Neural-network predictions (not first-principles results):

Formula	Symmetry	System	Theory	Remark	Result
YZn5Ga2	Immm	-	ML-r2SCAN	-	predicted VBM–CBM gap 0.00 eV
Zr9SnO20	C2/m	temperature: 300	ML-r2SCAN	-	r2SCAN-BTE orientationally averaged lattice thermal conductivity at 300 K in the isotopically pure limit 6.5 W/m-K
a-Se-Sb-Si (22 at.% Sb and 8 at.% Si, balance Se)	-	-	ML-r2SCAN+D3	a learned potential made the glass	predicted E_gap (excl. tail states) 1.34 eV
gallium nitride (0001) covered by YRh2	-	-	ML-r2SCAN	-	interface energy 0.97 J/m^2